Surrogate-model predictions

Formula; Symmetry; System; Functional; Remark; Result
bixbyite Y2O3; -; tin in place of one yttrium atom beside silicon on the oxygen site; ML-HSE06; -; charge-conserving binding energy for Si_O(-2) + Sn_Y(-1) → Si_O–Sn_Y(-3) 0.78 eV
4H-SiC; -; extra, interstitial Fe atom next to a Si_i interstitial; ML-HSE06; shallow levels aren't counted; depth of the +3/+2 level below the CBM 2.51 eV
HfZrO4; Pc; Ti on Hf's site next to W on Zr's site, an ordered alloy; ML-predicted HSE06; -; complex binding energy with E_F at mid-gap 0.3 eV
wurtzite AlN; -; extra, interstitial Na atom beside Y at an Al site; surrogate HSE06; -; binding energy with the Fermi level at the valence band's top 0.08 eV
beta-Ga2O3; -; oxygen atom at an interstitial site beside tellurium at an oxygen site; ML-estimated HSE06; shallow levels aren't counted; transition level for +3/+2 relative to the VBM 0.95 eV
orthorhombic Si2N2O; -; V_N vacancy beside lanthanum replacing a silicon atom; ML-estimated HSE06; shallow levels aren't counted; transition level above valence band (0/-1) 4.15 eV
monoclinic HfO2; -; first-neighbour pair formed by I on the O sublattice and Sr substituting for Hf; ML-HSE06; shallow levels aren't counted; +1/-1 ionization level above the VBM 1.75 eV
α-quartz SiO2; P3221; Al_Si-Cr_i pair; estimated HSE06; -; binding energy (positive if they attract) (Fermi level at the valence band's top) 1.41 eV